crystal & theory & remark & work of separation W_sep [J/m^2] \\
\hline
Al-terminated Ti3AlC2(0001) covered by Pd(001) & ML-r²SCAN+rVV10 & this method failed a lab check & 4.82 \\
La-terminated La2SiO5(010) covered by K(110) & ML-r²SCAN+rVV10 & this method failed a lab check & 0.48 \\
Sr-terminated SrHfO3(010) covered by Sr(111) & ML-r²SCAN+rVV10 & this method failed a lab check & 0.86 \\
tetragonal zirconia-type ZrO2(001) covered by Rh(111) & ML-r²SCAN+rVV10 & this method failed a lab check & 1.47 \\
Pt(001) on Nb2C(01−11) (anti-CdI2 structure) & ML-r²SCAN+rVV10 & this method failed a lab check & 4.92 \\
YAlO3(001) covered by In(101) & ML-r²SCAN+rVV10 & this method failed a lab check & 0.73 \\
SnO2(100) covered by Al3Sc(111) & ML-r²SCAN+rVV10 & this method failed a lab check & 2.87 \\
CuAu(101) on Ti2N(110) (anti-rutile structure) & ML-r²SCAN+rVV10 & this method failed a lab check & 3.18 \\
MoB(112) covered by Hf(0001) & ML-r²SCAN+rVV10 & this method failed a lab check & 4.72 \\
CoAl(110) on CoSi(110) (FeSi structure) & ML-r²SCAN+rVV10 & this method failed a lab check & 3.47 \\
Mo(110) on N-ended Ti3AlN(111) (antiperovskite structure) & ML-r²SCAN+rVV10 & this method failed a lab check & 4.69 \\
Co-terminated CoSi(111) covered by Sb(0001) & ML-r²SCAN+rVV10 & this method failed a lab check & 1.35 \\
bixbyite-type In2O3(110) covered by Ir(111) & ML-r²SCAN+rVV10 & this method failed a lab check & 1.85 \\
Ta2C(01−12) covered by Cd(0001) & ML-r²SCAN+rVV10 & this method failed a lab check & 2.52 \\
Al-terminated AlB2(0001) covered by W(110) & ML-r²SCAN+rVV10 & this method failed a lab check & 4.51 \\
α-silicon nitride-type Si3N4(10−10) covered by Cu3Au(111) & ML-r²SCAN+rVV10 & this method failed a lab check & 1.82 \\
B-terminated ScB2(11−21) covered by Cu3Au(111) & ML-r²SCAN+rVV10 & this method failed a lab check & 3.27 \\
Ca-terminated CaSnO3(010) covered by Au(111) & ML-r²SCAN+rVV10 & this method failed a lab check & 0.81 \\
Nb(110) on N-ended TaN(0001) (tungsten carbide structure) & ML-r²SCAN+rVV10 & this method failed a lab check & 6.29 \\
Co(0001) on Ti-ended Ti2GaC(0001) (211 MAX structure) & ML-r²SCAN+rVV10 & this method failed a lab check & 5.06 \\
Bi(0001) on MgAl2O4(001) (spinel structure) & ML-r²SCAN+rVV10 & this method failed a lab check & 0.31 \\
MgO(001) covered by Cr(110) & ML-r²SCAN+rVV10 & this method failed a lab check & 0.92 \\
ZnF2(110) covered by La(111) & ML-r²SCAN+rVV10 & this method failed a lab check & 2.00 \\
Nb(110) on NaF(110) (rock salt structure) & ML-r²SCAN+rVV10 & this method failed a lab check & 0.83 \\
LiCl(001) covered by Al(111) & ML-r²SCAN+rVV10 & this method failed a lab check & 0.22 \\
Zr-terminated CaZrO3(010) covered by TiAl(101) & ML-r²SCAN+rVV10 & this method failed a lab check & 1.70 \\
La2SiO5(−101) covered by Al(001) & ML-r²SCAN+rVV10 & this method failed a lab check & 0.95 \\
polar orthorhombic hafnia-type HfO2(210) covered by Cd(0001) & ML-r²SCAN+rVV10 & this method failed a lab check & 0.74 \\
NaTaO3(010) covered by Ti(0001) & ML-r²SCAN+rVV10 & this method failed a lab check & 1.58 \\
Ag(111) on B-ended Ta2B(001) (CuAl2 structure) & ML-r²SCAN+rVV10 & this method failed a lab check & 2.62 \\
Ag(001) on Zr-ended ZrB2(0001) (aluminium diboride structure) & ML-r²SCAN+rVV10 & this method failed a lab check & 3.19 \\
CuAu(101) on Sr-ended SrZrO3(101) (orthorhombic perovskite structure) & ML-r²SCAN+rVV10 & this method failed a lab check & 0.97 \\